Surrogate-model predictions for possibly hypothetical materials (not calculations)

We ran ML-r²SCAN on Dy2CuGe2O8 (Pc) (at 300 K) and found that its k_L (no isotope scattering) is 3 W m⁻¹ K⁻¹.

We ran ML-r²SCAN+rVV10 on amorphous Ba40Si9Se32Te19 (remark: a learned potential made the glass) and found that its mass density is 4.9 g/cm3.

We ran ML-r²SCAN on intermetallic SrRhCuIn5 (Cm) and found that its ħω_p is 4.6 eV.

We ran ML-r²SCAN+rVV10 with HSE06 band edges on MgNb2O6(100)/InGaSb2(001) [zincblende (100)] and found that its band offset VBM(film) − VBM(substrate) is -4.2 eV.